Predictions of a model fitted to DFT for materials that may not exist (not calculations)

ML-r2SCAN run on CuB6C (space group Amm2), (071) surface finished: estimated E_gap at the surface = 0.0 eV